Estimates for ideal, clean interfaces

ML-estimated r²SCAN+rVV10 predicts that cubic InAs(111)A grown on hexagonal CdSe(0001)B has a work of separation W_sep of 1.51 J/m^2.

ML-estimated r²SCAN+rVV10 predicts that 413 MAX phase AlTi₄N₃(0001) grown on hexagonal NiAs(10-11) has a work of separation W_sep of 4.49 J/m^2.

ML-estimated r²SCAN+rVV10 gives cubic HfRu(100) grown on cubic MgS(100) (remark: this method failed a lab check: work of separation) a work of separation W_sep of 1.77 J/m^2.

ML-estimated r²SCAN+rVV10 predicts that cubic ScAl₃(110) grown on tetragonal Nb₅Si₃(110) has a work of separation W_sep of 3.24 J/m^2.

ML-estimated r²SCAN+rVV10 gives α-Ti₃SiC₂(10-12) grown on cubic TaN(100) a work of separation W_sep of 3.22 J/m^2.

ML-estimated r²SCAN+rVV10 predicts that orthorhombic TaNi₃(010) grown on half-Heusler TmNiSb(100) (remark: this method failed a lab check: work of separation) has a work of separation W_sep of 3.75 J/m^2.

ML-estimated r²SCAN+rVV10 predicts that Pnma TiB(210) on P63/mmc Hf2S(0001) has a work of separation W_sep of 3.77 J/m^2.

ML-estimated r²SCAN+rVV10 gives chalcopyrite AgGaTe₂(110) grown on cubic ScPdSb(110) a work of separation W_sep of 1.63 J/m^2.

ML-estimated r²SCAN+rVV10 predicts that cubic LuRh₂(100) grown on cubic ZrRu(100) has a work of separation W_sep of 4.69 J/m^2.

ML-estimated r²SCAN+rVV10 predicts that orthorhombic CaZrO₃(100) grown on tetragonal LaOF(100) has a work of separation W_sep of 1.14 J/m^2.

ML-estimated r²SCAN+rVV10 predicts that fcc Pd(100) grown on tetragonal NbAs(001) has a work of separation W_sep of 4.82 J/m^2.

ML-estimated r²SCAN+rVV10 predicts that cubic YB₁₂(100) grown on layered antiperovskite Na₄OI₂(001) (remark: this method failed a lab check: work of separation) has a work of separation W_sep of 0.31 J/m^2.

ML-estimated r²SCAN+rVV10 predicts that the Tl(0001)–C-terminated antiperovskite-structured Ti₃AlC(111) interface (remark: this method has passed no lab check, and failed one on pairs that react) has a work of separation W_sep of 1.69 J/m^2.

ML-estimated r²SCAN+rVV10 predicts that tetragonal Pt₃Ge(112) grown on tetragonal FePd(001) has a work of separation W_sep of 3.89 J/m^2.

ML-estimated r²SCAN+rVV10 gives trigonal MgBr₂(0001) grown on orthorhombic Au₂O₃(010) a work of separation W_sep of 0.33 J/m^2.

ML-estimated r²SCAN+rVV10 predicts that cubic TiRu(111) grown on cubic LuS(100) has a work of separation W_sep of 2.91 J/m^2.

ML-estimated r²SCAN+rVV10 predicts that I4/mmm NbGa3(001) on Cmcm HfSi2(010) has a work of separation W_sep of 4.22 J/m^2.

ML-estimated r²SCAN+rVV10 predicts that fcc Pb(111) grown on B20 PdGa(111) has a work of separation W_sep of 2.1 J/m^2.

ML-estimated r²SCAN+rVV10 gives I4/m Nb4N5(100) on Fm-3m Rb2SnCl6(111) (remark: this method failed a lab check: work of separation) a work of separation W_sep of 1.52 J/m^2.

ML-estimated r²SCAN+rVV10 gives I-4 Cu2ZnGeTe4(001) on Fm-3m NaBr(100) a work of separation W_sep of 0.33 J/m^2.

ML-estimated r²SCAN+rVV10 gives rock-salt InTe(100) grown on cubic SrS(100) (remark: this method failed a lab check: work of separation) a work of separation W_sep of 0.66 J/m^2.

ML-estimated r²SCAN+rVV10 predicts that monoclinic NdSe₂(10-2) grown on cubic CsBr(110) has a work of separation W_sep of 0.39 J/m^2.

ML-estimated r²SCAN+rVV10 predicts that rhombohedral Y₂C(0001) grown on cubic GaN(111)A (remark: this method failed a lab check: work of separation) has a work of separation W_sep of 3.66 J/m^2.

ML-estimated r²SCAN+rVV10 gives tetragonal Cu₂CdSiTe₄(110) grown on cubic CuI(110) a work of separation W_sep of 0.52 J/m^2.

ML-estimated r²SCAN+rVV10 gives the Zr(0001)–rock salt-structured SrO(001) interface (remark: this method failed a lab check: a work of adhesion's change between two substrates) a work of separation W_sep of 1.43 J/m^2.

ML-estimated r²SCAN+rVV10 gives Pm-3m FeNi3(110) on P42/nmc ZrO2(001) (remark: this method failed a lab check: work of separation) a work of separation W_sep of 1.81 J/m^2.

ML-estimated r²SCAN+rVV10 gives tetragonal Sn(100) grown on hexagonal Ta₃AlC₂(0001) a work of separation W_sep of 3.14 J/m^2.

ML-estimated r²SCAN+rVV10 predicts that tetragonal InGaP₂(112) [zincblende (110)] grown on cubic Rb₂PtCl₆(110) has a work of separation W_sep of 0.32 J/m^2.

ML-estimated r²SCAN+rVV10 gives orthorhombic ScGe(001) grown on rhombohedral Bi(0001) a work of separation W_sep of 0.68 J/m^2.

ML-estimated r²SCAN+rVV10 gives tetragonal ZrSiSe(001) grown on body-centered tetragonal In(001) a work of separation W_sep of 0.49 J/m^2.

ML-estimated r²SCAN+rVV10 predicts that tetragonal Ta₃B₂(100) grown on rutile RuO₂(100) has a work of separation W_sep of 4.75 J/m^2.

ML-estimated r²SCAN+rVV10 predicts that hexagonal MnSb(10-10) grown on orthorhombic ScAlN₂(110) [wurtzite (10-10)] (remark: this method failed a lab check: work of separation) has a work of separation W_sep of 1.17 J/m^2.